Machine-learning estimates, not calculations

{"formula": "P42/mnm TaO2(100) on R-3c Al2O3(0001)", "xc": "surrogate r²SCAN+rVV10", "remark": "this method failed a lab check: work of separation", "W_sep [J/m²]": 0.87}
{"formula": "Fm-3m ZrN(100) on Cmcm SrSn(111)", "xc": "surrogate r²SCAN+rVV10", "W_sep [J/m²]": 1.04}
{"formula": "SnSe(100) [Pnma] on rhombohedral Ca2PI(10-14)", "xc": "surrogate r²SCAN+rVV10", "W_sep [J/m²]": 0.67}
{"formula": "rhombohedral KTbS2(10-14) on B1 LiF(100)", "xc": "surrogate r²SCAN+rVV10", "W_sep [J/m²]": 0.31}
{"formula": "cubic ZrMo2(110) on tetragonal TiAl(110)", "xc": "surrogate r²SCAN+rVV10", "W_sep [J/m²]": 3.65}
{"formula": "cubic NiAl(110) on tetragonal Ni2B(101)", "xc": "surrogate r²SCAN+rVV10", "W_sep [J/m²]": 3.85}
{"formula": "tetragonal Pd4S(100) on face-centered cubic Pt(111)", "xc": "surrogate r²SCAN+rVV10", "W_sep [J/m²]": 3.5}
{"formula": "I4/mcm Ta2B(001) on P63/mmc MnAs(10-10)", "xc": "surrogate r²SCAN+rVV10", "W_sep [J/m²]": 3.22}
{"formula": "hexagonal Pd2Ge(11-21) on NaCl-type NaI(110)", "xc": "surrogate r²SCAN+rVV10", "remark": "this method failed a lab check: work of separation", "W_sep [J/m²]": 0.57}
{"formula": "body-centered cubic Ta(100) on trigonal Mg3Sb2(0001)", "xc": "surrogate r²SCAN+rVV10", "remark": "this method failed a lab check: work of separation", "W_sep [J/m²]": 2.23}
{"formula": "Zr(0001) on Li2O(111) (antifluorite structure)", "xc": "surrogate r²SCAN+rVV10", "remark": "this method failed a lab check: a work of adhesion's change between two substrates", "W_sep [J/m²]": 0.89}
{"formula": "hexagonal MnSb(10-10) on CuAu-type NbIr(110)", "xc": "surrogate r²SCAN+rVV10", "W_sep [J/m²]": 2.94}
{"formula": "monoclinic MoTe2(001) on body-centered cubic Mo(100)", "xc": "surrogate r²SCAN+rVV10", "W_sep [J/m²]": 2.17}
{"formula": "AgMg(110) on MgGa2O4(001) (spinel structure)", "xc": "surrogate r²SCAN+rVV10", "remark": "this method failed a lab check: a work of adhesion's change between two substrates", "W_sep [J/m²]": 0.8}
{"formula": "tetragonal BaNb4O6(001) on hexagonal Sc2O2S(0001)", "xc": "surrogate r²SCAN+rVV10", "remark": "this method failed a lab check: work of separation", "W_sep [J/m²]": 1.27}
{"formula": "Mo(110) in contact with RhSi(110)", "xc": "surrogate r²SCAN+rVV10", "remark": "this method has passed no lab check, and failed one on pairs that react", "W_sep [J/m²]": 4.04}
{"formula": "R-3m NiCl2(0001) on P41212 SiO2(001)", "xc": "surrogate r²SCAN+rVV10", "W_sep [J/m²]": 0.3}
{"formula": "tetragonal MoO2(001) on cubic YZn(100)", "xc": "surrogate r²SCAN+rVV10", "W_sep [J/m²]": 4}
{"formula": "tetragonal SrGa4(112) on rhombohedral KNdS2(10-14)", "xc": "surrogate r²SCAN+rVV10", "remark": "this method failed a lab check: work of separation", "W_sep [J/m²]": 0.76}
{"formula": "P-6m2 ZrTe(11-20) on I4/mcm V5Si3(110)", "xc": "surrogate r²SCAN+rVV10", "W_sep [J/m²]": 2.76}
{"formula": "hexagonal Mg(0001) on hexagonal ZrNi3(0001)", "xc": "surrogate r²SCAN+rVV10", "W_sep [J/m²]": 2.68}
{"formula": "cubic HfC(100) on orthorhombic BaMgF4(010)", "xc": "surrogate r²SCAN+rVV10", "remark": "this method failed a lab check: work of separation", "W_sep [J/m²]": 0.62}
{"formula": "Os(0001) in contact with AlN(11−20)", "xc": "surrogate r²SCAN+rVV10", "remark": "this method failed its lab check", "W_sep [J/m²]": 2.27}
{"formula": "Fd-3m YNi2(100) on Cmcm TiSi2(010)", "xc": "surrogate r²SCAN+rVV10", "W_sep [J/m²]": 4.19}